A fitted model's guesses for known or invented materials:

[ML-r2SCAN] Mg-Hf-Rh-La compound MgHfRhLa [Immm, no. 71]: second-order elastic constant C12 = 54 GPa
[ML-r2SCAN] CuIrGe [Pnma]: real part of the dielectric function at 633 nm = 0.9